These calculated values have been blurred a little, so none is exact

| crystal | space group | system | functional | transition level above valence band (-3/-4) [eV] |
|---|---|---|---|---|
| monoclinic HfO2 | P2_1/c | Sr dopant on a Hf site neighboring a C dopant on an O site (Sr_{Hf}–C_{O}) | approximate hybrid DFT (HSE06) | 4.21 |